# Estimates from a network trained on simulations for possibly hypothetical materials

crystalline Hf3WN4 on amorphous ZrO2 with 4.5 O/nm² between them by ML-DFT-r2SCAN (remark: a learned potential made the glass) => unrelaxed work of separation 5.53 J/m2
PtSi/HfO<sub>2</sub> stack by ML-DFT-r2SCAN (remark: a learned potential made the glass) => unrelaxed work of separation 1.87 J/m2
Au3Ru on amorphous HfO2 by ML-DFT-r2SCAN (remark: a learned potential made the glass) => unrelaxed work of separation 0.70 J/m2
crystalline W<sub>3</sub>Zr/HfO<sub>2</sub> stack by ML-DFT-r2SCAN (remark: a learned potential made the glass) => unrelaxed work of separation 3.49 J/m2
Nb<sub>3</sub>Ni/HfSiO<sub>4</sub> stack by ML-DFT-r2SCAN (remark: a learned potential made the glass) => unrelaxed work of separation 1.92 J/m2
largely disordered Re<sub>3</sub>Pd/Al<sub>2</sub>O<sub>3</sub> stack by ML-DFT-r2SCAN (remark: a learned potential made the glass) => unrelaxed work of separation 1.77 J/m2
AlAu on amorphous HfO2 with 7 O/nm² between them by ML-DFT-r2SCAN (remark: a learned potential made the glass) => unrelaxed work of separation 3.86 J/m2
crystalline BeYN<sub>2</sub>/HfSiO<sub>4</sub> stack, with 2 interfacial O atoms per nm² by ML-DFT-r2SCAN (remark: a learned potential made the glass) => unrelaxed work of separation 2.49 J/m2